1. film of AuSn(10-10) (P6_3/mmc) on BaZrO3(110) (Pm-3m): ML-r²SCAN+rVV10 (remark: this method failed a lab check) W_sep 0.82 J/m2
2. film of Mn2Au(001) (I4/mmm) on InSb(100) (F-43m): ML-r²SCAN+rVV10 (remark: this method failed a lab check) W_sep 2.03 J/m2
3. film of CeO2(110) (Fm-3m) on Sn2S3(001) (Pnma): ML-r²SCAN+rVV10 (remark: this method failed a lab check) W_sep 0.51 J/m2
4. film of TiGe2(010) (Fddd) on CuSe2(010) (Pnnm): ML-r²SCAN+rVV10 (remark: this method failed a lab check) W_sep 1.43 J/m2
5. film of MgAs4(100) (P4_12_12) on LaAlO3(110) (Pm-3m): ML-r²SCAN+rVV10 (remark: this method failed a lab check) W_sep 0.78 J/m2
6. film of MgAg(110) (Pm-3m) on NiFe2O4(100) (Imma) [spinel (110)]: ML-r²SCAN+rVV10 (remark: this method failed a lab check) W_sep 2.17 J/m2
7. film of TiAlN2(001) (P4/mmm) [rock salt (100)] on TeO2(100) (P4_12_12): ML-r²SCAN+rVV10 (remark: this method failed a lab check) W_sep 2.36 J/m2
8. film of RbCaF3(100) (Pm-3m) on Cu2CdSiTe4(001) (I-42m): ML-r²SCAN+rVV10 (remark: this method failed a lab check) W_sep 0.44 J/m2